Machine-learning estimates, not calculations

According to ML-estimated r²SCAN+rVV10, Pm-3m Sr3SnO(110) on Pnnm Ti2Se(100) has a W_sep of 1.2 J m⁻².
At the ML-estimated r²SCAN+rVV10 level, NiS (11-20) on Ta5B6 (111) shows a W_sep of 3 J m⁻².
According to ML-estimated r²SCAN+rVV10, HoAs (100) on AuZn (100) has a W_sep of 1.7 J m⁻².
According to ML-estimated r²SCAN+rVV10, TiTc (100) on Pt2Si (101) has a W_sep of 3.6 J m⁻².
According to ML-estimated r²SCAN+rVV10, Zr3GeO8 (001) on AgTaF6 (001) has a W_sep of 0.7 J m⁻².
According to ML-estimated r²SCAN+rVV10, SrAg5 (11-21) on AlN (11-20) (remark: this method failed a lab check: work of separation) has a W_sep of 1.3 J m⁻².
According to ML-estimated r²SCAN+rVV10, Cs (100) on Ti3AlC (100) has a W_sep of 0.6 J m⁻².
At the ML-estimated r²SCAN+rVV10 level, IrSi (010) on TaIr3 (111) shows a W_sep of 4.5 J m⁻².
According to ML-estimated r²SCAN+rVV10, Tb (10-10) on hexagonal CuAlO2 (10-10) (remark: this method failed a lab check: work of separation) has a W_sep of 2.1 J m⁻².
According to ML-estimated r²SCAN+rVV10, a K (110) coating on ZnO (10−10) (remark: this method failed a lab check: a work of adhesion's change between two substrates) has a W_sep of 0.8 J m⁻².
According to ML-estimated r²SCAN+rVV10, Im-3m Na(100) on Fdd2 Sr3As4(110) (remark: this method failed a lab check: work of separation) has a W_sep of 0.6 J m⁻².
At the ML-estimated r²SCAN+rVV10 level, SiTe2 (10-10) on LiI (111) (remark: this method failed a lab check: work of separation) shows a W_sep of 0.2 J m⁻².
At the ML-estimated r²SCAN+rVV10 level, BaAg5 (0001) on ThNi2 (0001) shows a W_sep of 2.6 J m⁻².
According to ML-estimated r²SCAN+rVV10, a Ta (110) coating on ZnGa2O4 (001) (remark: this method failed a lab check: a work of adhesion's change between two substrates) has a W_sep of 2.1 J m⁻².
At the ML-estimated r²SCAN+rVV10 level, LaCrO3 (100) on SrMnO3 (110) shows a W_sep of 3 J m⁻².
According to ML-estimated r²SCAN+rVV10, Ru2Si (001) on MgI2 (0001) (remark: this method failed a lab check: work of separation) has a W_sep of 0.4 J m⁻².